Estimated by a model fitted to DFT

* fluorite CeO2, Sr_Ce-Sr_Ce pair: ML-estimated HSE06 binding energy (positive if they attract) (Sr_Ce(-2) + Sr_Ce(0) → Sr_Ce–Sr_Ce(-2)) 0.76 eV
* rhombohedral LaAlO3 [R-3c], nearest-neighbor pair of a Na atom occupying an Al site and a Ge_Al substitution: surrogate HSE06 pair binding energy at total charge +1 0.22 eV
* beta-Ga2O3, substitutional Sn on the Ga sublattice paired with a Ni atom at an interstitial site: ML-predicted HSE06 binding energy (positive if they attract) (Sn_Ga(+1) + Ni_i(0) → Sn_Ga–Ni_i(+1)) 0.08 eV
* cubic Sc2O3 [Ia-3], nearest-neighbour pair of Si at a site normally held by Sc and one Ba atom in place of a host Sc atom: ML-estimated HSE06 binding energy for Ba_Sc(-1) + Si_Sc(+1) → Ba_Sc–Si_Sc(0) 0.91 eV
* bulk 2H-WSe2, single W atom replacing Se with Ca substituting for W as its nearest neighbour: ML-estimated HSE06 energy lowering upon pairing, Ca_W(0) + W_Se(0) + h⁺ → Ca_W–W_Se(+1) 0.58 eV
* rutile SnO2, one Nb atom in place of a host Sn atom adjacent to the Li_Sn substitutional defect: estimated HSE06 binding energy (positive if they attract) (Li_Sn(-2) + Nb_Sn(+1) → Li_Sn–Nb_Sn(-1)) 1.68 eV
* hafnon, HfSiO4, C_O-Si_Hf complex: surrogate HSE06 pair binding energy at total charge +2 3.33 eV
* wurtzite ZnO, Al_Zn-Sr_Zn complex: ML-estimated HSE06 binding energy (positive if they attract) (Al_Zn(+1) + Sr_Zn(0) → Al_Zn–Sr_Zn(+1)) 0.07 eV